Predictions of a model fitted to DFT for known or invented materials (not first-principles results)

crystal; method; electron Schottky barrier [eV]
Cd(0001)/YTaO₄(010); ML-r2SCAN+rVV10 with HSE06 band edges; 0.96
Pt₃Sn(111)/SnO₂(101); ML-r2SCAN+rVV10 with HSE06 band edges; 0.33
CuZn(110)/corundum-structured In₂O₃(11−20); ML-r2SCAN+rVV10 with HSE06 band edges; -0.44
Cu(111) on BaO(001) (rock salt structure); ML-r2SCAN+rVV10 with HSE06 band edges; 1.69
Re(0001)/Mg-terminated KMgF₃(001); ML-r2SCAN+rVV10 with HSE06 band edges; 4.68
Ag(111)/Si-terminated La₂SiO₅(010); ML-r2SCAN+rVV10 with HSE06 band edges; 2.43
Rh(001)/Ta₂O₅(100); ML-r2SCAN+rVV10 with HSE06 band edges; 1.36
Cu(001)/Bi₂O₃(010); ML-r2SCAN+rVV10 with HSE06 band edges; 1.19
Os(0001)/Sr₂TiO₄(001); ML-r2SCAN+rVV10 with HSE06 band edges; 1.01
Cu₃Au(111)/CeO₂(111); ML-r2SCAN+rVV10 with HSE06 band edges; 0.82
Ir(001)/YAlO₃(100); ML-r2SCAN+rVV10 with HSE06 band edges; 3.81
Ir(111)/β-silicon nitride-structured Si₃N₄(10−10); ML-r2SCAN+rVV10 with HSE06 band edges; 3.98
Sb(0001)/InTaO₄(−111); ML-r2SCAN+rVV10 with HSE06 band edges; 2.08
Sn(100)/YF₃(010); ML-r2SCAN+rVV10 with HSE06 band edges; 3.74
Al(001) on ZrO2(111) (baddeleyite structure); ML-r2SCAN+rVV10 with HSE06 band edges; 0.95
Cr(110)/LaOCl(001); ML-r2SCAN+rVV10 with HSE06 band edges; 1.39